Estimates for ideal, clean interfaces

| Crystal | Method | Remark | Interfacial work of separation [J m-2] |
|---|---|---|---|
| palladium diselenide (001) deposited on zinc aluminate (100) | estimated r2SCAN+rVV10 | - | 0.62 |
| A15 tungsten(111) deposited on CaZn2P2(0001) | estimated r2SCAN+rVV10 | this method failed a lab check: work of separation | 3.46 |
| zirconium diboride (10-11) deposited on Ta5N6(0001) | estimated r2SCAN+rVV10 | - | 3.14 |
| ruthenium(10-10) deposited on molybdenum disilicide (101) | estimated r2SCAN+rVV10 | - | 5.16 |
| molybdenum phosphide (10-10) deposited on nickel fluoride (100) | estimated r2SCAN+rVV10 | this method failed a lab check: work of separation | 0.62 |
| palladium(001)/dititanium nitride (101) | estimated r2SCAN+rVV10 | this method has passed no lab check, and failed one on pairs that react | 4.05 |
| P-3m1 La2O2Se(0001) on R-3m TlErS2(0001) | estimated r2SCAN+rVV10 | - | 0.28 |
| Pt5Se4(001) deposited on silver hexafluoroantimonate (110) | estimated r2SCAN+rVV10 | this method failed a lab check: work of separation | 0.35 |